Calculated results with some random noise added

Interstitial Mn diffusion in CdTe (F-43m) (zinc-blende, charge +2, unpaired electrons: 5) was studied in approximate HSE06 (remark: The lowest form's or the saddle's largest moves, in the smaller cell and then in HSE06, add up to over 0.8 Å, so HSE06's value is less sure), where its migration barrier (in all three dimensions) equals 0.85 eV.